Q: What does ML-r2SCAN+U+rVV10 shifted to the HSE06 gap give for InMoNaF6 (P3)?
A: The ideal solar cell efficiency for a 0.5 μm thick absorber with direct absorption only is 3.5 %.